At the ML-DFT (r2SCAN) level, ScGa2N3 [Cc] (at 300 K) shows a frequency below which phonons contribute 50% of κL of 91 1/cm.